Surrogate-model predictions

Calculations on arsenic at the nitrogen position paired with lanthanum at the gallium position in GaN with surrogate HSE06 hybrid DFT yield a pairing energy (positive if bound) for neutral pair from neutral constituents of -0.29 eV.
With ML-r2SCAN meta-GGA, we obtain for Si migration by the vacancy mechanism in GaAs (F-43m) (zinc-blende, on As's site, paired with a vacancy of As, charge +2) a migration barrier of 2.2 eV.
With ML-estimated HSE06 hybrid DFT, we obtain for interstitial copper paired with interstitial iron in bixbyite Y2O3 (remark: shallow levels aren't counted) a (+/-) level relative to the valence band maximum of 4.78 eV.
Calculations on bromine at the oxygen position paired with interstitial beryllium in alpha-quartz SiO2 with estimated HSE06 hybrid DFT (remark: shallow levels aren't counted) yield a (+/-) level relative to the valence band maximum of 6.39 eV.
With ML-HSE06 hybrid DFT, we obtain for interstitial fluorine paired with interstitial nickel in 4H-SiC (remark: shallow levels aren't counted) a (2+/+) level relative to the valence band maximum of 0.26 eV.
Calculations on silver at the hafnium position paired with arsenic at the hafnium position in monoclinic HfO2 (P21/c, no. 14) with ML-HSE06 hybrid DFT (remark: shallow levels aren't counted) yield an acceptor ionization energy (0/-) of 1.58 eV.
Calculations on diffusion of the As_O-V_O complex in β-Ga2O3 (C2/m, no. 12) (q=-1) with ML-r2SCAN meta-GGA yield a migration barrier of 3.74 eV.
With ML-HSE06 hybrid DFT, we obtain for indium at the hafnium position paired with a silicon-on-hafnium antisite defect in HfSiO4 (I41/amd, no. 141) a pairing energy (positive if bound) for neutral pair from neutral constituents of 0.72 eV.
With ML-HSE06 hybrid DFT, we obtain for interstitial C next to interstitial O in hexagonal La2O3 (P-3m1) (remark: shallow levels aren't counted) a (0/2-) level relative to the valence band maximum of 3.41 eV.
With ML-estimated HSE06 hybrid DFT, we obtain for calcium at the silicon position paired with sulfur at the nitrogen position in Si2N2O (Cmc21, no. 36) a pairing energy (positive if bound) for neutral pair from neutral constituents of 5.48 eV.
With ML-predicted HSE06 hybrid DFT, we obtain for iron at the zinc position paired with tungsten at the indium position in ZnGaInO4 (P2/m, no. 10) (ordered alloy) a pairing energy (positive if bound) for (Fe_Zn–W_In)^+ from Fe_Zn^0 + W_In^+ of 0.08 eV.
Calculations on diffusion of the Sn_Zn-V_Zn complex in ZnO (q=-2) with surrogate HSE06 hybrid DFT yield a migration barrier of 1.5 eV.